# Neural-network predictions for materials that may not exist

Compound & Space group & Case & Functional & Remark & Result \\
\hline
AgZnGaS$_3$ & Cm & - & ML-r2SCAN and r2SCAN+rVV10 & - & total (electronic + ionic) dielectric constant 8.8 \\
BaDy$_2$PdO$_5$ & Pnma & - & ML-r²SCAN & 4f levels left out & predicted energy band gap 2.26 eV \\
film of R$\bar{3}$m Bi$_3$Se$_4$ (0001) on Im$\bar{3}$m Cs (110) & - & - & ML-r2SCAN+rVV10 & this method failed a lab check & work of interfacial separation 0.89 J m-2 \\
CsFeOCl2 & Pbcm & (010) surface & ML-r²SCAN & - & ionisation energy 6.11 eV \\
fluorite calcium fluoride & - & Li$_{Ca}$ & ML-DD-RSH-CAM & further charges may be stable & (−1/0) level relative to the valence band maximum 3.52 eV \\
largely disordered Zr$_3$Al on top of amorphous HfO$_2$ & - & - & ML-r²SCAN & a learned potential made the glass & unrelaxed interfacial separation energy per unit area 3.65 J m-2 \\
amorphous Te$_{0.45}$Ge$_{0.29}$S$_{0.26}$ & - & - & ML-r2SCAN+rVV10 & a learned potential made the glass & formation energy relative to the pure elements -0.07 eV atom⁻¹ \\
Mg$_5$Si$_3$ (001) surface & I4/mcm & - & ML-r²SCAN & - & vacuum work function 4.20 eV \\
Ti$_2$CoNi & P2/m & - & ML-r²SCAN & - & plasma frequency 3.24 eV \\
Sc$_3$Rh$_2$Os$_4$ & I4$_1$/amd & - & ML-r2SCAN, quasi-harmonic to first order & - & r²SCAN orientation-averaged coefficient of linear thermal expansion at room temperature 7.0 10⁻⁶/K \\
YIrAl$_5$ & P4/mmm & - & ML-r²SCAN & - & plasma frequency 4.88 eV \\
Ga15ZrSi16 & R32 & - & ML-r²SCAN & - & predicted energy band gap 0.00 eV \\